Compound  Space group  System  Functional  Remark  Result
calcium nitride chloride  R-3m  -  ML-DFT (r2SCAN)  -  rate of change of the band gap with pressure -25 meV/GPa
Ba3Y3Zr3Al5O21  Pccm  -  ML-r2SCAN shifted to the HSE06 gap  -  n∞ 1.91
VRh3(100)/Li2PdO2(011) junction  -  -  ML-r2SCAN+rVV10  -  shortest film–substrate distance 1.91 angstrom
BN  P21/m  N vacancy  ML-DD-RSH-CAM  further charges may be stable  (+/0) donor level below the conduction band 2.63 eV
Gd2UHfO8  P-1  -  ML-r2SCANh  -  estimated minimum direct energy gap 3.07 eV
NbVMoSe6  C2/m  -  ML-DFT (r2SCAN)  -  ΘCW 41 K
Pd4BeP2  Ibam  -  ML-DFT (r2SCAN)  -  electronic DOS g(EF) 0.410 per eV per atom
I4/mmm Ca2ZnN2(001) on Fm-3m PbSe(100)  -  -  ML-r2SCAN+rVV10 with HSE06 band edges  -  conduction-band edge of Ca2ZnN2 above that of PbSe 1.48 eV